Learned estimates of DFT results for materials that may not exist (not calculations)

We ran ML-r2SCAN+U+rVV10 on Sr2Ca4VCoF16 (space group P-3m1) and found that its bulk modulus is 86 GPa.

We ran ML-r2SCAN on DyAgSe2 (space group P212121) and found that its bulk modulus is 57 GPa.

We ran ML-r2SCAN+U on Gd2Mn13Cr6O34 (space group C2/m) and found that its bulk modulus is 191 GPa.

When ZnFeInO4 (space group P2/m) is calculated with ML-r2SCAN+U, the bulk modulus is 166 GPa.

We ran ML-r2SCAN on Sc6Be4W5C12 (space group P6222) and found that its bulk modulus is 235 GPa.

When Al2RhSe5 (space group Pbam) is calculated with ML-r2SCAN+rVV10, the bulk modulus is 42.0 GPa.

When Rb2NiTe2 (space group C2) is calculated with ML-r2SCAN+rVV10, the bulk modulus is 22.1 GPa.

When BiGaAlSe4 (space group P4/nnc) is calculated with ML-r2SCAN, the bulk modulus is 21.5 GPa.

When LuCoGe (space group Pnma) is calculated with ML-r2SCAN+rVV10, the bulk modulus is 111 GPa.

When Ti2GaAl4Ge (space group Cmmm) is calculated with ML-PBEsol, the bulk modulus is 117 GPa.

When CaSi8As4 (space group Imm2) is calculated with ML-r2SCAN, the bulk modulus is 63 GPa.

We ran ML-r2SCAN on Be2TiO4 (space group I-42d) and found that its bulk modulus is 173 GPa.